These calculated values have been blurred a little, so none is exact

monoclinic HfO2, Sr_Hf–H_i pair by approximate HSE06 → E_bind for Sr_Hf^{-2} + H_i^{+1} → (Sr_Hf–H_i)^{-1} (positive if bound) 0.12 eV